{"formula": "amorphous B80Al20 oxide", "xc": "ML-r2SCAN with HSE06's shift", "remark": "a learned potential made the glass; this method failed a lab check", "estimated Tauc bandgap Eg [eV]": 7.49}
{"formula": "glassy 62Al₂O₃–34.7ZrO₂–3.3La₂O₃ (mol%)", "xc": "ML-r2SCAN with HSE06's shift", "remark": "a learned potential made the glass; this method failed a lab check", "estimated Tauc bandgap Eg [eV]": 5.66}
{"formula": "amorphous Si73Al20Ca7 oxide", "xc": "ML-r2SCAN with HSE06's shift", "remark": "a learned potential made the glass; this method failed a lab check", "estimated Tauc bandgap Eg [eV]": 6.97}
{"formula": "glassy 75.8WO₃–24.2Y₂O₃ (mol%)", "xc": "ML-r2SCAN with HSE06's shift", "remark": "a learned potential made the glass; this method failed a lab check", "estimated Tauc bandgap Eg [eV]": 4.34}
{"formula": "amorphous Te79Ta18Mo3 oxide", "xc": "ML-r2SCAN with HSE06's shift", "remark": "a learned potential made the glass; this method failed a lab check", "estimated Tauc bandgap Eg [eV]": 3.59}
{"formula": "glassy Si₀.₈₄Sr₀.₀₉Ba₀.₀₇O₀.₃₀₆N₁.₀₂₃", "xc": "ML-r2SCAN with HSE06's shift", "remark": "a learned potential made the glass; this method failed a lab check", "estimated Tauc bandgap Eg [eV]": 4.48}
{"formula": "amorphous Al42B24Si23Ge11 oxide", "xc": "ML-r2SCAN with HSE06's shift", "remark": "a learned potential made the glass; this method failed a lab check", "estimated Tauc bandgap Eg [eV]": 5.59}
{"formula": "glassy Ga₁₁Sb₂Se₈₇", "xc": "ML-r2SCAN with HSE06's shift", "remark": "a learned potential made the glass; this method failed a lab check", "estimated Tauc bandgap Eg [eV]": 1.32}
{"formula": "amorphous Ta93Zr7 oxide", "xc": "ML-r2SCAN with HSE06's shift", "remark": "a learned potential made the glass; this method failed a lab check", "estimated Tauc bandgap Eg [eV]": 4.67}
{"formula": "amorphous Fe49B29Zr22 oxide", "xc": "ML-r2SCAN with HSE06's shift", "remark": "a learned potential made the glass; this method failed a lab check", "estimated Tauc bandgap Eg [eV]": 4.24}
{"formula": "glassy As₁₃Ge₁₁Si₉Se₆₇", "xc": "ML-r2SCAN with HSE06's shift", "remark": "a learned potential made the glass; this method failed a lab check", "estimated Tauc bandgap Eg [eV]": 1.80}
{"formula": "amorphous Te84Nb16 oxide", "xc": "ML-r2SCAN with HSE06's shift", "remark": "a learned potential made the glass; this method failed a lab check", "estimated Tauc bandgap Eg [eV]": 3.54}
{"formula": "glassy W₁₄Te₁₃Se₇₃", "xc": "ML-r2SCAN with HSE06's shift", "remark": "a learned potential made the glass; this method failed a lab check", "estimated Tauc bandgap Eg [eV]": 1.27}
{"formula": "amorphous B48Na28Al24 oxide", "xc": "ML-r2SCAN with HSE06's shift", "remark": "a learned potential made the glass; this method failed a lab check", "estimated Tauc bandgap Eg [eV]": 6.46}
{"formula": "amorphous Si84Ta9Zr7 oxynitride with 54% N", "xc": "ML-r2SCAN with HSE06's shift", "remark": "a learned potential made the glass; this method failed a lab check", "estimated Tauc bandgap Eg [eV]": 3.67}
{"formula": "amorphous Hf63Ta19Al18 oxide", "xc": "ML-r2SCAN with HSE06's shift", "remark": "a learned potential made the glass; this method failed a lab check", "estimated Tauc bandgap Eg [eV]": 5.03}